Estimates, from a fitted model

compound | ML-estimated work function [electronvolts]
Zn1.29Sn0.71N2, 4.63
Ta1.3Zr0.7C0.92, 3.76
RbFe2P2, 1.36
BaO6, 4.87
Sb2.62As1.38 (R-3m, no. 166), 4.61
NaZrRh, 2.84
Fe3Sb8Se9, 4.85
V3C, 4.07
La0.3Sr0.7B6, 2.53
Eu2Zn (Pmn21), 2.63
ZnSb2Te4, 4.97
Zr6SbAs2H18Cl3, 4.51
LiAl2O4, 5.36
SnPbS1.2O0.8 (Pnma, no. 62), 4.37
LiCa2Al(CN2)4, 4.65
ZrS0.48Se1.52, 5.29